Machine-learning estimates for real and hypothetical materials.

With ML-r2SCAN with HSE06 band edges, we obtain for Mo<sub>3</sub>Ga/GaN (0001) (remark: this method failed a lab check) an electron barrier height of 0.88 eV.
With ML-r2SCAN+rVV10, we obtain for La7YZr2Bi10 (R-3c) a bare plasma frequency ω<sub>pl</sub> of 1.53 eV.